Predictions of a model fitted to DFT for materials that may not exist.

Compound; Space group; Case; Theory; Remark; Result
BaO5Zr2; No. 62; Zr vacancy (V_Zr); ML-r2SCAN with HSE06 band edges; further charges may be stable; transition level above valence band (0/-1) 1.74 eV
FeGa6Nb3S18; No. 1; -; ML-r2SCAN; -; bulk modulus 24.9 GPa